Compound & Symmetry & Method & Electronic permittivity \\
\hline
Ba$_5$(PO$_4$)$_3$Cl & #176 & ML-r²SCAN & 2.9 \\